{"compound": "interface between V3Ge and Si(001), with B segregation", "method": "ML-DFT (r2SCAN)", "interface energy [J m⁻²]": 0.85}
{"compound": "interface between RuO2 and ZnO(000-1)", "method": "ML-DFT (r2SCAN)", "interface energy [J m⁻²]": 1.38}
{"compound": "interface between Zr3Ir and BAs(001)", "method": "ML-DFT (r2SCAN)", "interface energy [J m⁻²]": -0.10}
{"compound": "interface between NbS and InP(110)", "method": "ML-DFT (r2SCAN)", "interface energy [J m⁻²]": 0.31}
{"compound": "interface between TaNi2Ga and Cd2SeTe(110)", "method": "ML-DFT (r2SCAN)", "interface energy [J m⁻²]": 0.89}
{"compound": "interface between LaTe and BeTe(001)", "method": "ML-DFT (r2SCAN)", "interface energy [J m⁻²]": -0.20}
{"compound": "interface between TiOs and AlGaN2(000-1)", "method": "ML-DFT (r2SCAN)", "interface energy [J m⁻²]": 1.86}
{"compound": "CaSi on H-terminated diamond(111)", "method": "ML-DFT (r2SCAN)", "interface energy [J m⁻²]": -0.36}
{"compound": "interface between PtTe2 and AlN(10-10)", "method": "ML-DFT (r2SCAN)", "interface energy [J m⁻²]": 2.17}
{"compound": "V2C on diamond(001)", "method": "ML-DFT (r2SCAN)", "interface energy [J m⁻²]": 4.28}
{"compound": "interface between Mo3Ga and Ge(111)", "method": "ML-DFT (r2SCAN)", "interface energy [J m⁻²]": 1.33}
{"compound": "interface between V3Si and AlP(001)", "method": "ML-DFT (r2SCAN)", "interface energy [J m⁻²]": 0.85}
{"compound": "interface between NiSi2 and α-Ga2O3(0001)", "method": "ML-DFT (r2SCAN)", "interface energy [J m⁻²]": -0.67}
{"compound": "ScGa2 on Ga2AsSb(110)", "method": "ML-DFT (r2SCAN)", "interface energy [J m⁻²]": 0.57}
{"compound": "interface between CrB2 and Cd2SeTe(110)", "method": "ML-DFT (r2SCAN)", "interface energy [J m⁻²]": 1.81}
{"compound": "GdSi on ZnO(000-1)", "method": "ML-DFT (r2SCAN)", "interface energy [J m⁻²]": -4.19}
{"compound": "Eu on InAlAs2(110)", "method": "ML-DFT (r2SCAN)", "interface energy [J m⁻²]": -2.86}
{"compound": "interface between VB and InP(110)", "method": "ML-DFT (r2SCAN)", "interface energy [J m⁻²]": 1.84}
{"compound": "interface between CrB and AlP(001)", "method": "ML-DFT (r2SCAN)", "interface energy [J m⁻²]": 2.22}
{"compound": "interface between W5Si3 and GaN(0001)", "method": "ML-DFT (r2SCAN)", "interface energy [J m⁻²]": 1.95}
{"compound": "Ni2Ge on GaSb(110)", "method": "ML-DFT (r2SCAN)", "interface energy [J m⁻²]": 0.83}
{"compound": "Cu2As on BP(001)", "method": "ML-DFT (r2SCAN)", "interface energy [J m⁻²]": 0.75}
{"compound": "interface between ZrNi3 and AlN(000-1)", "method": "ML-DFT (r2SCAN)", "interface energy [J m⁻²]": 2.01}
{"compound": "interface between ScAl3 and ZnSe(001)", "method": "ML-DFT (r2SCAN)", "interface energy [J m⁻²]": 0.02}